Estimates, from a fitted model

# ML-estimated elastic stiffness constant C44 [GPa]; ML-estimated Young modulus [GPa]
PtB2, 96 242
CsBa0.04Cd0.96F3, 23.7 66
Zn0.6Ni0.4F2, 46.3 107
PrTa2Ag2PO10, 44.8 128
BaFe3Cl8, 10.2 31.3
Rb3NaTiSe2O10, 22.0 58
Cu2V, 69 167
DyZr3F15, 32.5 90
Ba0.78K0.22O2, 18.8 65
Sr3NbSi2Co3O14, 47.2 116
Ni0.95Cu0.05, 124 213
Mn2.187Zn0.243Fe0.47Sr0.12Al1.98Ge3O12, 83 199
Ca2.96Mg0.04Fe1.96Al0.04Si3O12, 82 219
Sm0.08Tb0.92, 22.9 53
Zn2Sn, 28.1 66
IrNbPt, 184 405
Ce0.62Tm0.38, 22.6 38.9
Al5CoCu4, 78 175
Ni0.1Ir0.9, 212 452
Pd0.9Ir0.1, 88 159
LiBrO3, 18.0 48.0
Hf0.73Ti0.27, 48.8 127
NaEuF4, 30.4 79
GaN0.96O0.04, 95 277